ML estimates (not first-principles results).

a-SiO2/a-HfO2 interface with BO_x interlayer (B dose 3.6×10¹⁴ cm⁻²) by ML-r2SCAN meta-GGA (remark: a learned potential made the glass; this method failed a lab check; the HfO2 is largely crystalline) → Vth change -0.14 V
amorphous SiO2/HfO2 stack with an oxide layer whose cations are 50% bismuth and 50% protactinium at a combined areal density of 3.6×10¹⁴ cm⁻² by ML-r2SCAN meta-GGA (remark: a learned potential made the glass; this method failed a lab check; the HfO2 is largely crystalline) → Vth change -0.41 V
amorphous SiO2/HfO2 with an oxide layer of Mo, at 10.9×10¹⁴ cations/cm² by ML-r2SCAN meta-GGA (remark: a learned potential made the glass; this method failed a lab check; the HfO2 is largely crystalline) → Vth change -0.25 V
a-SiO2/a-HfO2 interface with Ge–Ba oxide interlayer (cation ratio 75:25) by ML-r2SCAN meta-GGA (remark: a learned potential made the glass; this method failed a lab check; the HfO2 is largely crystalline) → Vth change -0.52 V
amorphous SiO2/HfO2 with an oxide layer of 50% Ga and 50% Y by ML-r2SCAN meta-GGA (remark: a learned potential made the glass; this method failed a lab check; the HfO2 is largely crystalline) → Vth change -0.17 V
a-SiO2/a-HfO2 interface with In–Ti oxide interlayer (cation ratio 75:25) by ML-r2SCAN meta-GGA (remark: a learned potential made the glass; this method failed a lab check; the HfO2 is largely crystalline) → Vth change -0.11 V
a-SiO2/a-HfO2 interface with Ta–Sr oxide interlayer (cation ratio 50:50) by ML-r2SCAN meta-GGA (remark: a learned potential made the glass; this method failed a lab check; the HfO2 is largely crystalline) → Vth change -0.66 V
a-SiO2/a-HfO2 interface with V–W oxide interlayer (cation ratio 50:50) by ML-r2SCAN meta-GGA (remark: a learned potential made the glass; this method failed a lab check; the HfO2 is largely crystalline) → Vth change -0.22 V
a-SiO2/a-HfO2 interface with Ac–Zr oxide interlayer (cation ratio 75:25) by ML-r2SCAN meta-GGA (remark: a learned potential made the glass; this method failed a lab check; the HfO2 is largely crystalline) → Vth change -0.51 V
a-SiO2/a-HfO2 interface with Po–Ta oxide interlayer (cation ratio 75:25) by ML-r2SCAN meta-GGA (remark: a learned potential made the glass; this method failed a lab check; the HfO2 is largely crystalline) → Vth change -0.86 V
amorphous SiO2/HfO2 with an oxide layer of 50% Mg and 50% Rb by ML-r2SCAN meta-GGA (remark: a learned potential made the glass; this method failed a lab check; the HfO2 is largely crystalline) → Vth change -1.28 V
a-SiO2/a-HfO2 interface with Pm–Ga oxide interlayer (cation ratio 75:25) by ML-r2SCAN meta-GGA (remark: a learned potential made the glass; this method failed a lab check; the HfO2 is largely crystalline) → Vth change -0.44 V
a-SiO2/a-HfO2 interface with Mo–Zr oxide interlayer (cation ratio 50:50) by ML-r2SCAN meta-GGA (remark: a learned potential made the glass; this method failed a lab check; the HfO2 is largely crystalline) → Vth change -0.18 V
a-SiO2/a-HfO2 interface with Al–Tl oxide interlayer (cation ratio 50:50) by ML-r2SCAN meta-GGA (remark: a learned potential made the glass; this method failed a lab check; the HfO2 is largely crystalline) → Vth change -0.73 V
a-SiO2/a-HfO2 interface with Ba–V oxide interlayer (cation ratio 75:25) by ML-r2SCAN meta-GGA (remark: a learned potential made the glass; this method failed a lab check; the HfO2 is largely crystalline) → Vth change -1.14 V
a-SiO2/a-HfO2 interface with TeO_x interlayer (Te dose 10.9×10¹⁴ cm⁻²) by ML-r2SCAN meta-GGA (remark: a learned potential made the glass; this method failed a lab check; the HfO2 is largely crystalline) → Vth change -0.91 V
a-SiO2/a-HfO2 interface with W–Sr oxide interlayer (cation ratio 75:25) by ML-r2SCAN meta-GGA (remark: a learned potential made the glass; this method failed a lab check; the HfO2 is largely crystalline) → Vth change -0.50 V
a-SiO2/a-HfO2 interface with Lu–Mg oxide interlayer (cation ratio 50:50) by ML-r2SCAN meta-GGA (remark: a learned potential made the glass; this method failed a lab check; the HfO2 is largely crystalline) → Vth change -0.29 V
a-SiO2/a-HfO2 interface with Ga–Gd oxide interlayer (cation ratio 75:25) by ML-r2SCAN meta-GGA (remark: a learned potential made the glass; this method failed a lab check; the HfO2 is largely crystalline) → Vth change -0.06 V
a-SiO2/a-HfO2 interface with Al–Tc oxide interlayer (cation ratio 50:50) by ML-r2SCAN meta-GGA (remark: a learned potential made the glass; this method failed a lab check; the HfO2 is largely crystalline) → Vth change -0.04 V
amorphous SiO2/HfO2 with an oxide layer of 50% Ta and 50% Y by ML-r2SCAN meta-GGA (remark: a learned potential made the glass; this method failed a lab check; the HfO2 is largely crystalline) → Vth change -0.19 V
amorphous SiO2/HfO2 with an oxide layer of 50% Ce and 50% Mo by ML-r2SCAN meta-GGA (remark: a learned potential made the glass; this method failed a lab check; the HfO2 is largely crystalline) → Vth change -0.48 V
a-SiO2/a-HfO2 interface with Po–Bi oxide interlayer (cation ratio 75:25) by ML-r2SCAN meta-GGA (remark: a learned potential made the glass; this method failed a lab check; the HfO2 is largely crystalline) → Vth change -0.82 V
a-SiO2/a-HfO2 interface with Nb–Gd oxide interlayer (cation ratio 75:25) by ML-r2SCAN meta-GGA (remark: a learned potential made the glass; this method failed a lab check; the HfO2 is largely crystalline) → Vth change -0.19 V